# Values estimated by a neural network for materials that may not exist (not calculations)

compound	space group	case	functional	remark	result
RuAl(110)/corundum-structured In₂O₃(011̄2) interface	-	-	ML-r2SCAN+rVV10 with HSE06 band edges	-	electron barrier -0.4 eV
Yb₃Ge₅ on top of diamond(100)	-	-	ML-r2SCAN with HSE06 band edges	this method failed a lab check	electron barrier 4.5 eV
Tb₃MoB₇	No. 63	-	ML-PBEsol	-	phonon-limited resistivity at 300 K 74 μΩ cm
Sc₄FeAs₂S₁₀	No. 57	neutral iron vacancy, Fe-rich limit	ML-r2SCAN	-	formation energy 0.6 eV